Surrogate-model predictions

Crystal	Symmetry	System	Functional	Remark	Result
baddeleyite-type hafnia	-	Li in an interstitial position paired with a Si dopant on a Hf site	ML-estimated HSE	shallow levels aren't counted	(0/+) charge transition level above the VBM 4.52 eV
gallium(III) nitride	-	C in an interstitial position paired with an O dopant on a N site	ML-estimated HSE	-	pair binding energy (energy released on pairing) for $\mathrm{O_{N}}^{+}$ + $\mathrm{C_{i}}^{2+}$ -> ($\mathrm{O_{N}}$-$\mathrm{C_{i}}$)$^{3+}$ -1.36 eV
4H-SiC	P63mc	Re on C's site next to a vacancy of C	estimated HSE	-	pair binding energy (energy released on pairing) for neutral pair from neutral constituents 3.07 eV
aluminum oxide	C2/m, monoclinic	vacancy-assisted diffusion of substitutional Cd on Al sites, θ-phase, q = -3	ML-r²SCAN	-	migration barrier 2.49 eV
2H-molybdenum disulphide	-	Fe in an interstitial position paired with a Hf dopant on a Mo site	estimated HSE	-	pair binding energy (energy released on pairing) for $\mathrm{Hf_{Mo}}^{-}$ + $\mathrm{Fe_{i}}^{2+}$ -> ($\mathrm{Hf_{Mo}}$-$\mathrm{Fe_{i}}$)$^{+}$ 1.31 eV
ordered Hf$_{0.5}$Zr$_{0.5}$O$_{2}$	Pc, monoclinic	Si dopant on a Zr site paired with a La dopant on a Zr site, alloy with ordered site occupancy	ML-estimated HSE	-	pair binding energy (energy released on pairing) for neutral pair from neutral constituents 0.94 eV
h-boron nitride	P6$_{3}$/mmc, hexagonal	Li in an interstitial position paired with an Al dopant on a B site	ML-HSE	-	pair binding energy (energy released on pairing) for $\mathrm{Al_{B}}^{0}$ + $\mathrm{Li_{i}}^{+}$ -> ($\mathrm{Al_{B}}$-$\mathrm{Li_{i}}$)$^{+}$ 0.54 eV
zinc sulphide	F$\bar{4}$3m, cubic	vacancy-assisted diffusion of substitutional Ta on Zn sites, zinc-blende, q = -1	ML-r²SCAN	-	migration barrier 1.67 eV
hafnon (hafnium orthosilicate)	-	vanadium in an interstitial position paired with an O vacancy	ML-predicted HSE	shallow levels aren't counted	(2+/3+) charge transition level above the VBM 2.42 eV
aluminum arsenide	-	Sn diffusing interstitially, q = +2	ML-estimated r²SCAN	-	migration barrier 1.41 eV
quartz-type germania	-	Sn dopant on a Ge site paired with a C dopant on an O site	estimated HSE	shallow levels aren't counted	(0/+) charge transition level above the VBM 2.69 eV
alpha-quartz SiO2	P3221	Mg on Si's site next to interstitial C	estimated HSE	-	pair binding energy (energy released on pairing) for Fermi energy at mid-gap 2.92 eV
monoclinic gallium(III) oxide	-	vanadium in an interstitial position paired with an O vacancy	ML-HSE	-	pair binding energy (energy released on pairing) for $\mathrm{V_{O}}^{0}$ + $\mathrm{vanadium_{i}}^{0}$ -> ($\mathrm{V_{O}}$-$\mathrm{vanadium_{i}}$)$^{0}$ 0.69 eV
bixbyite indium(III) oxide	-	Ni in an interstitial position paired with a Sn dopant on an In site	ML-HSE	shallow levels aren't counted	(+/2+) charge transition level above the VBM 1.95 eV
carbon	Fd$\bar{3}$m, cubic	Cu in an interstitial position paired with substitutional Ge	estimated HSE	-	pair binding energy (energy released on pairing) for $\mathrm{Ge_{C}}^{0}$ + $\mathrm{Cu_{i}}^{0}$ -> ($\mathrm{Ge_{C}}$-$\mathrm{Cu_{i}}$)$^{0}$ 0.1 eV
silicon	-	Li in an interstitial position paired with Cu in an interstitial position	ML-HSE	shallow levels aren't counted	(+/2+) charge transition level above the VBM 0.6 eV
aluminum nitride	-	O in an interstitial position paired with a Ti dopant on an Al site	estimated HSE	-	pair binding energy (energy released on pairing) for Fermi energy at the conduction band edge 0.12 eV
magnesia	-	Cr in an interstitial position paired with an O-on-Mg antisite	ML-estimated HSE	shallow levels aren't counted	(2+/3+) charge transition level below the CBM 5.02 eV
CuAu-type In$_{0.5}$Ga$_{0.5}$As	-	Ti dopant on a Ga site paired with a Hf dopant on an In site, alloy with ordered site occupancy	estimated HSE	-	pair binding energy (energy released on pairing) for $\mathrm{Hf_{In}}^{+}$ + $\mathrm{Ti_{Ga}}^{+}$ -> ($\mathrm{Hf_{In}}$-$\mathrm{Ti_{Ga}}$)$^{2+}$ -0.25 eV
Y2O3	Ia-3	Cu migration by the interstitial mechanism, bixbyite, charge +2	surrogate HSE	-	migration barrier 0.88 eV